Estimated by a model fitted to DFT

Compound; Functional; Remark; Ideal work of separation [J/m²]
Pm-3m Pd3Sn(100) on P-3m1 Ta2C(10-10); estimated r²SCAN+rVV10; -; 5
ScAl3(100) (Pm-3m) on a Ni5Ge3(100) (C2) substrate; estimated r²SCAN+rVV10; -; 3.7
Cu3Au(111) (Pm-3m) on a ZnV2O6(10-1) (C2/m) substrate; estimated r²SCAN+rVV10; this method failed a lab check: work of separation; 0.9
NbAs(101) (I41md) on a Pt(100) (Fm-3m) substrate; estimated r²SCAN+rVV10; -; 4.3
LaB6(111) (Pm-3m) on a CaPtF6(01-12) (R-3) substrate; estimated r²SCAN+rVV10; this method failed a lab check: work of separation; 1.1
B13C2(0001) (R-3m) on an YH2(111) (Fm-3m) substrate; estimated r²SCAN+rVV10; -; 2.5
SiSe2(010) (Ibam) on a KZnF3(110) (Pm-3m) substrate; estimated r²SCAN+rVV10; -; 0.2
I4/m Hf5Te4(110) on Fd-3m SrPd2(100); estimated r²SCAN+rVV10; -; 1.6
RuB2(100) (Pmmn) on a ZnSb(001) (Pbca) substrate; estimated r²SCAN+rVV10; this method failed a lab check: work of separation; 1.6
IrO2(110) (P42/mnm) on a BaAu2O4(101) (I41/a) substrate; estimated r²SCAN+rVV10; this method failed a lab check: work of separation; 1.6
NbSb2(10-1) (C2/m) on an Os(10-10) (P63/mmc) substrate; estimated r²SCAN+rVV10; -; 2.8
K2SnCl6(111) (Fm-3m) on a RbNdO2(0001) (R-3m) substrate; estimated r²SCAN+rVV10; -; 0.6
Mn2Au(103) (I4/mmm) on an In2Ge2O7(010) (C2/m) substrate; estimated r²SCAN+rVV10; this method failed a lab check: work of separation; 1.9
LiPd(10-10) (P-6m2) on a Pt2Si(101) (I4/mmm) substrate; estimated r²SCAN+rVV10; -; 2.9
ZnGa2Te4(100) (I-4) on an YCuO2(11-22) (P63/mmc) substrate; estimated r²SCAN+rVV10; -; 0.9
Zr2Se(110) (Pnnm) on a HfSi(001) (Pnma) substrate; estimated r²SCAN+rVV10; -; 2.9
TiAl(110) (P4/mmm) on a ZnSb(100) (Pbca) substrate; estimated r²SCAN+rVV10; this method failed a lab check: work of separation; 1.7
RbNdSe2(10-14) (R-3m) on a FeAs2(010) (Pnnm) substrate; estimated r²SCAN+rVV10; -; 0.4
HfRu(100) (Pm-3m) on a Nb(110) (Im-3m) substrate; estimated r²SCAN+rVV10; -; 5.1
Sr(111)/TaN-terminated TaN(11−21) (ε-TaN structure) interface; estimated r²SCAN+rVV10; this method has passed no lab check, and failed one on pairs that react; 2
NiTe2(0001) (P-3m1) on a RbLaSe2(10-14) (R-3m) substrate; estimated r²SCAN+rVV10; this method failed a lab check: work of separation; 0.4
ScSb(100) (Fm-3m) on a PdCoO2(01-12) (R-3m) substrate; estimated r²SCAN+rVV10; -; 2
Fddd Ag2SO4(011) on Cmc21 BaMgF4(010); estimated r²SCAN+rVV10; -; 0.7
YbIn(110) (Pm-3m) on an Y2MoO6(110) (C2/c) substrate; estimated r²SCAN+rVV10; this method failed a lab check: work of separation; 1.6
BaNbO3(100) (Pm-3m) on a Pt2Si(101) (I4/mmm) substrate; estimated r²SCAN+rVV10; -; 1.8
V(110) on C-ended Ti3AlC(111) (antiperovskite structure); estimated r²SCAN+rVV10; this method has passed no lab check, and failed one on pairs that react; 5.5
As(0001) (R-3m) on a Sb(01-15) (R-3m) substrate; estimated r²SCAN+rVV10; -; 0.3
HfS3(001) (P21/m) on a FeSi(110) (P213) substrate; estimated r²SCAN+rVV10; -; 1
Pm-3m BaNbO3(110) on R-3m RbLuO2(0001); estimated r²SCAN+rVV10; this method failed a lab check: work of separation; 0.3
ScPt3(100) (Pm-3m) on a KDyS2(10-14) (R-3m) substrate; estimated r²SCAN+rVV10; this method failed a lab check: work of separation; 1.5
CoSi2(110) (Fm-3m) on a Sb2S3(101) (Pnma) substrate; estimated r²SCAN+rVV10; this method failed a lab check: work of separation; 1.2
Au(001)/HfN(001) (rock salt structure) interface; estimated r²SCAN+rVV10; this method has passed no lab check, and failed one on pairs that react; 2.8